Properties predicted by machine learning for real and hypothetical materials.

[ML-r²SCAN+U] Mg₂InRhS₆ (space group #25): predicted Eg = 0.51 eV
[ML-DFT-r2SCAN] (601̄)-oriented Y₄ZrN₅ surface (space group #12): H adsorption energy (r2SCAN) = -0.21 eV